formula  space group  system  functional  c-axis lattice thermal conductivity [W/(m·K)]
Y3HSiSe7  P6_3, No. 173  at 300 K  ML-DFT (r2SCAN)  1.37